Machine-learning estimates, not calculations

Q: What does estimated HSE06 give for the K_i defect immediately neighbouring the Sb-on-Si substitution in silicon?
A: The neutral binding energy is -0.12 eV.

Q: What does surrogate HSE06 give for a nearest-neighbor pair of a H atom at an interstitial site and a Be_Mg substitution in rock-salt MgO?
A: The binding energy when E_F lies at the valence band's top is 0.76 eV.

Task: estimate the ML-estimated HSE06 result for Ba on Hf's site next to Si on O's site in monoclinic HfO2.
Answer: defect-pair binding energy for Ba_Hf(0) + Si_O(+6) → Ba_Hf–Si_O(+6) 2.53 eV

Q: What does ML-estimated HSE06 give for Mg on Hf's site next to interstitial K in HfZrO4 (space group Pc) (an ordered alloy)?
A: The binding energy (positive if they attract) (Mg_Hf(-2) + K_i(+1) → Mg_Hf–K_i(-1)) is 0.99 eV.